Estimates, from a fitted model

Columns: ML-estimated polycrystalline bulk modulus [gigapascals]; ML-estimated enthalpy of formation [eV per atom]
Tm0.672In0.288Te | 38.1 -1.3
NdZn2Rh2 | 110 -0.56
Ag0.31Pd0.69Te2 (P-3m1) | 60 -0.24
Ge5As3 | 48.7 -0.05
LiCuAsO4 | 71 -1.6
K0.31Na1.69MgC2O6 | 64 -2.1
Bi0.539Nb2.7Ta0.3Te4 | 68 -0.52
SrSiPt0.2Ni0.8 | 72 -0.64
Al6As (#166) | 74 -0.10
Cs8Ba3Sm2C6O22 | 39.7 -2.4
HfBr4 | 11.7 -1.6
SmEuSb2 | 52 -1.3
CeAu4Pt2 | 151 -0.48
Mn2P0.85As0.15O | 107 -1.2
Zr5TlBi0.1H7O1.9 | 107 -1.1
Bi0.05As0.95 | 45.7 -0.01
Zr2Zn2Rh | 123 -0.57
Ni2SnO4 (#227) | 190 -1.6
In0.95Pb0.05 | 40.3 -0.03
K3MnH5 | 17.7 -0.25
Cs2S3O10 | 15.7 -1.8
EuCoO3 | 177 -2.4
TiFe4Sb12 | 95 -0.15
KAs3CuO9 | 43.1 -1.5